Estimated by a model fitted to DFT

wurtzite GaN, complex of antimony on the gallium site and a lithium interstitial; ML-predicted HSE06; binding energy (attraction positive) for Sb_Ga(+2) + Li_i(+1) → Sb_Ga–Li_i(+3) -0.96 eV
α-quartz SiO2 (space group P3221), complex of the O vacancy and a F_i interstitial; ML-predicted HSE06; association energy for v_O(+2) + F_i(-1) → v_O–F_i(+1) 4.79 eV
A-La2O3, Mg substituting for La paired with Zn in place of one La atom; ML-HSE06; charge-conserving binding energy for Mg_La(-1) + Zn_La(-3) → Mg_La–Zn_La(-4) 0.01 eV
monoclinic HfO2, extra, interstitial O atom beside a Hf vacancy; surrogate HSE06; pair binding energy (v_Hf(-4) + O_i(0) → v_Hf–O_i(-4)) 1.27 eV
InGaZnO4 (space group P2/m), La on Ga's site next to a vacancy of Zn, an ordered alloy; ML-HSE06; equilibrium binding energy at mid-gap 0.51 eV
β-Ga2O3, S_O substitution next to a K interstitial; ML-HSE06; reaction energy gain for S_O(0) + K_i(+1) → S_O–K_i(+1) 0.02 eV
Hf0.5Zr0.5O2 in hafnia's polar orthorhombic form, with Hf and Zr in alternate (001) planes, substitutional Zn on the Hf sublattice beside Si at a Hf site; estimated HSE06; binding energy (positive if they attract) (Fermi level at mid-gap) 0.67 eV
zinc-blende ZnS (space group F-43m), Sn on the Zn sublattice adjacent to the Sb_Zn substitutional defect; ML-estimated HSE06; energy lowering upon pairing, Sb_Zn(+1) + Sn_Zn(0) → Sb_Zn–Sn_Zn(+1) 0.32 eV
bixbyite In2O3, complex of an iron atom occupying an indium site and substitutional lithium on the indium sublattice; estimated HSE06; pair binding energy at total charge -1 0.43 eV
4H-SiC, Pt_Si-Sb_C pair; ML-estimated HSE06; neutral binding energy 2.92 eV
h-BN (space group P63/mmc), nearest-neighbour configuration of one Se atom in place of a host N atom and a single Li interstitial; ML-HSE06; charge-conserving binding energy for Se_N(0) + Li_i(0) → Se_N–Li_i(0) 2.51 eV
quartz-type GeO2, Ti replacing a Ge atom next to an extra, interstitial C atom; estimated HSE06; binding energy when E_F lies at mid-gap 0.48 eV
bulk 2H-MoS2, magnesium in place of one molybdenum atom next to substitutional tantalum on the molybdenum sublattice; ML-HSE06; binding energy (positive if they attract) (Mg_Mo(-1) + Ta_Mo(-1) → Mg_Mo–Ta_Mo(-2)) -0.27 eV
wurtzite AlN, Mn_Al-W_Al pair; surrogate HSE06; binding energy (positive if they attract) (Fermi level at the valence band's top) -1.93 eV
diamond cubic Si, interstitial H next to interstitial Ni; ML-predicted HSE06; Fermi-level-dependent binding energy at the conduction band's bottom 0.6 eV
corundum (Al2O3), Co interstitial with substitutional Ge on the Al site as its nearest neighbour; ML-predicted HSE06; complex binding energy for total charge -4 1.05 eV
fluorite CaF2, Mo on Ca's site next to Zn on Ca's site; ML-HSE06; binding energy (positive if they attract) (Mo_Ca(0) + Zn_Ca(0) → Mo_Ca–Zn_Ca(0)) 0.36 eV
cubic Y2O3, complex of C on the O site and substitutional W on the Y sublattice; estimated HSE06; binding energy of the -1 complex 2.42 eV
tetragonal SrTiO3 (space group I4/mcm), Ca substituting for Ti paired with a S_O substitution; surrogate HSE06; complex binding energy for total charge +6 0.9 eV
zinc-blende BAs, Mn substituting for B and one As atom in place of a host B atom on neighbouring sites; surrogate HSE06; equilibrium binding energy at mid-gap 0.2 eV
zinc-blende ZnSe, N_Se-Sn_Zn complex; ML-estimated HSE06; association energy for N_Se(-1) + Sn_Zn(+2) → N_Se–Sn_Zn(+1) 1.26 eV
orthorhombic Si2N2O, nearest-neighbor pair of silicon on the oxygen site and substitutional nitrogen on the oxygen sublattice; ML-HSE06; binding energy (positive if they attract) (Fermi level at the conduction band's bottom) -0.64 eV
zinc-blende ZnTe, Na at a site normally held by Zn immediately neighbouring interstitial Cu; ML-estimated HSE06; binding energy (positive if they attract) (Fermi level at the valence band's top) 0.57 eV
rutile TiO2 (space group P42/mnm), Re on the Ti sublattice next to Al on the Ti sublattice; surrogate HSE06; binding energy at E_F = the host's own trapped hole's level 0.05 eV